Estimated by a model fitted to DFT

Compound, Symmetry, Case, Method, Migration barrier [eV]
polar orthorhombic HfO₂, -, "selenium diffusing interstitially, neutral charge state", ML-HSE06, 1.03
rhombohedral LaAlO₃, -, "silicon diffusing interstitially, 2+ charge state", ML-estimated r2SCAN, 1.78
ZrO2, P42/nmc, "In migration by the vacancy mechanism, tetragonal, on Zr's site, paired with a vacancy of Zr, charge -5", ML-HSE06, 2.9
Al, -, aluminum-vacancy-assisted migration of aluminum-site copper, ML-r2SCAN, 0.78
TaC, Fm-3m, "Ga migration by the vacancy mechanism, rock-salt, on C's site, paired with a vacancy of C", ML-estimated r2SCAN, 5.84
cuprite Cu₂O, -, "arsenic diffusing interstitially, 3+ charge state", surrogate r2SCAN, 0.82
diamond-cubic C, -, "boron diffusing interstitially, 3+ charge state", ML-predicted HSE06, 1.41
rutile SnO₂, -, "oxygen-vacancy-assisted migration of oxygen-site tellurium, 2+ charge state", ML-predicted r2SCAN, 2.67
3C-SiC, -, "carbon-vacancy-assisted migration of carbon-site bismuth, 1- charge state", ML-estimated HSE06, 5.71
Y2O3, Ia-3, "Te migration by the vacancy mechanism, bixbyite, on O's site, paired with a vacancy of O, charge 0", estimated r2SCAN, 3.07
corundum Al₂O₃, -, "ruthenium diffusing interstitially, neutral charge state", ML-predicted r2SCAN, 2.14
bulk 2H-WS₂, -, "molybdenum diffusing interstitially, 1+ charge state", ML-estimated HSE06, 1.16
hexagonal La₂O₃, -, "iodine diffusing interstitially, 1- charge state", ML-estimated r2SCAN, 0.83
Si, -, "aluminum diffusing interstitially, 1- charge state", ML-predicted r2SCAN, 1.03